compound & space group & case & theory & remark & result \\
\hline
Ir(001) on Sn-ended SrSnO3(010) (orthorhombic perovskite structure) & - & - & ML-r2SCAN+rVV10 with HSE06 band edges & - & electron barrier 1.37 eV \\
ZrO$_2$-Ta$_2$O$_5$-BaO-SiO$_2$ glass (molar ratio 64.4:13:18.1:4.5) & - & - & ML-r2SCAN+rVV10 & a learned potential made the glass & Young's modulus 98 GPa \\
Te$_{77}$As$_{16}$Si$_7$ glass & - & - & an ML model of a learned potential & - & density 5.38 g/cm³ \\
LaPrS3 & Pnma & - & ML-r2SCAN and r2SCAN+rVV10 & - & static dielectric constant 19.6 \\
tetragonal MoO$_2$(001) on top of Er$_2$O$_2$Se(0001) & - & - & ML-r2SCAN+rVV10 with HSE06 band edges & this method failed a lab check; 4f levels left out & electron barrier 1.85 eV \\
Mg$_{0.53}$Si$_{0.3}$Y$_{0.17}$O$_{1.1}$N$_{0.19}$ glass & - & - & ML-r2SCAN+rVV10 & a learned potential made the glass & Young's modulus 119 GPa \\
Ta2OsB & P63/mmc & (10-11) surface & ML-r2SCAN & - & surface energy 2.81 J/m² \\
Cs$_2$(OH)Br & P2$_1$/m & (001) surface, from the bulk band edges & ML-r2SCAN & - & ionization potential 4.87 eV \\
SiO$_2$-Ta$_2$O$_5$-B$_2$O$_3$ glass (molar ratio 77.3:14.1:8.6) & - & - & ML-r2SCAN+rVV10 & a learned potential made the glass & formation energy -2.91 eV/atom \\
SiTeS & P2$_1$/c & - & ML-r2SCAN+D4 & - & bulk modulus 12.4 GPa \\
Sr$_2$FeV$_3$O$_{11}$ & P$\bar{1}$ & vanadium-on-iron antisite defect, growth conditions most conducive to defect formation & ML-r2SCAN with HSE06 band edges & further charges may be stable & formation energy with Fermi level in mid gap 0.02 eV \\
Rb2PaI2Br4 & I4/mmm & - & ML-r2SCAN+rVV10 & - & mean electron effective mass 11.3 electron masses \\